The numbers that follow are not calculations or measurements: all are machine-learned estimates of what the specified method would give. Some random noise has been added.

Turning to a single Al atom replacing Ge at the interface between YSi and Ge(110) (remark: an idealized interface), the ML-estimated r2SCAN solute segregation energy (energy with the dopant at its preferred interface site less that with it in the semiconductor) amounts to -0.6 eV.
Next is a single Zr interstitial bound to the B4V cluster in silicon (remark: all defects neutral), where ML-estimated HSE06 puts the incremental interstitial binding energy at about 4.80 eV.
The table lists the ML-estimated r2SCAN dopant segregation energy for Ga on the Si sublattice at the boundary between Si(001) and a film of Gd (remark: an idealized interface) as -0.94 eV.
System: Pt(001)/α-cristobalite-type SiO2(101) with 4.9 atoms/nm² of C between film and substrate (remark: not checked against measurements); functional: ML-estimated r2SCAN; relaxed work of adhesion: 0.0 J/m².
Modelling a single GaAl3V defect in Si (Fd-3m) with ML-estimated HSE06, one finds that the full dissociation energy (cost of separating the cluster into a vacancy and individual dopants, all neutral) is 4.5 eV.
We report the ML-estimated r2SCAN dopant segregation energy (positive if the dopant prefers the semiconductor interior to every interface site) for interstitial vanadium at the buried interface of Lu-covered Si(111) (remark: an idealized interface) as -3.4 eV.
Result for Ru(0001)/PdCoO2(01-12) (delafossite structure) with 7.3e14 atoms/cm² of Cr between film and substrate (remark: this method has passed no lab check, and failed one on pairs that react), ML-estimated r2SCAN+rVV10 level, work of separation (relaxed, with the impurity staying on whichever surface gives the lower energy): 3.19 J/m2.
The table lists the ML-estimated HSE06 binding energy (neutral pair relative to its separate neutral parts, positive if bound) for a pair of adjacent defects in TiO2 (I41/amd) comprising Sc at a site normally held by Ti and an empty Ti lattice site as -1.3 eV.
ML-estimated HSE06 predicts the binding energy (neutral pair relative to its separate neutral parts, positive if bound) for one Ru atom in an interstitial position as a nearest neighbour of interstitial O in Ge to be about 0.54 eV.
The ML-estimated r2SCAN result for the segregation energy (best interface site versus semiconductor bulk, negative values favour pile-up) of an interstitial Zn atom located at the Si(110)/CaSi boundary (remark: an idealized interface) is about -1.2 eV.
